# Machine-learning estimates

Formula	Space group	Case	Method	Remark	Result
YCuSnS3	P21/m	-	ML-r2SCAN+rVV10	without LO-TO splitting	highest zone-center phonon frequency 297 cm-1
Ho8TaGaSe3	P-42m	-	ML-r2SCAN	-	bulk modulus 69 GPa
amorphous Al–Sc–Ti–Si–O (19.8 at.% Al, 13.2 at.% Sc, 3.9 at.% Ti, 1.9 at.% Si and 61.2 at.% O)	-	-	ML-r2SCAN	a learned potential made the glass	formation energy -3.3 eV/atom
SrMnB2O5	#61	-	ML-r2SCAN	without LO-TO splitting	highest zone-center phonon frequency 1435 cm-1
β-Al0.5In0.25Ga1.25O3/β-Al0.75In0.25GaO3 heterojunction on β-Al0.5In0.5GaO3(001)	-	-	an ML model of a dielectric-dependent hybrid with spin–orbit coupling	this method failed a lab check	hole barrier from the first layer into the second 0.1 eV
TmPdC2	Amm2	neutral Tm vacancy, Tm-rich	ML-r2SCAN	-	formation energy 4.2 eV
BiVSiO6	#2	neutral bismuth-site vacancy, in the bismuth-rich limit	ML-r2SCAN	-	formation energy 7.4 eV
amorphous Si–Ga–Zn–W–O (13 at.% Si, 7.7 at.% Ga, 8.1 at.% Zn, 6.3 at.% W and 64.8 at.% O)	-	-	ML-r2SCAN+rVV10	a learned potential made the glass	density 4.2 g/cm³
AgNbO3/Ba0.5Pb0.5HfO3 heterojunction on LaScO3(001)	-	-	an ML model of a dielectric-dependent hybrid with spin–orbit coupling	this method failed a lab check	hole barrier from the first layer into the second 0.2 eV
FeMoO3	#2	-	ML-r2SCAN	-	bulk modulus 188 GPa
Ni2LaPd	#225	-	ML-r2SCAN, from the Fermi surface	-	mean plasma frequency 3.8 eV
Sn2SeS	Pmn21	(010) surface, from the bulk band edges	ML-r2SCAN+rVV10	-	ionization energy 4.6 eV
monoclinic Pb2O3 (100)/cubic BaZrO3 (100) junction, lattice match 2	-	-	ML-r2SCAN+rVV10	this method failed a lab check	work of separation 1.0 J/m²
hexagonal PrBr3 (10-10)/Ag3PS3 (11-20) (R3c) junction	-	-	ML-r2SCAN+rVV10	this method failed a lab check	work of separation 0.3 J/m²
CaGaSi5O2N7	#1	-	ML-r2SCAN	-	bulk modulus 151 GPa
(10-13) Ge2AlTe surface	#194	-	ML-r2SCAN	-	adsorption energy of C by r2SCAN 3.5 eV